Estimates, from a fitted model

For each compound: ML-estimated band gap [eV]; ML-estimated highest phonon frequency [cm⁻¹]
Ba1.08Sr1.62Ho1.2PO7.31, 5.57 979
Ca9AlSb7 (calcium aluminum antimonide), 1.11 275
Sb3O4Br, 2.90 648
Si7P4, 1.23 536
Tl2In3CuSe6, 1.34 225
H0.1Ti0.4VO2, 0.22 854
BaSrP2O7, 7.23 1156
NaV2SiS10, 1.43 658
Re3Te7Br7, 0.93 255
ZnZr0.3Hf0.7S3, 1.95 397
BaCuSb0.25Bi0.75Se3, 1.10 214
Cr0.08Cs0.92AsSe4, 1.53 326
Ga0.4In0.6N (gallium indium nitride), 1.61 677
SrScAgS3 (strontium scandium silver sulfide), 2.31 324
Ca2MgAs2 (calcium magnesium arsenide) (space group Cm), 1.73 291
Cs5TlMn4Te12, 0.71 236